Surrogate-model predictions.

Calculations on CaSr₅O₆ (space group C2/m) with ML-r²SCAN yield a C13 of 56 GPa.
Calculations on Ti2(PO4)3 (space group P21/c) with ML-r2SCAN+U yield a C66 of 43.4 GPa.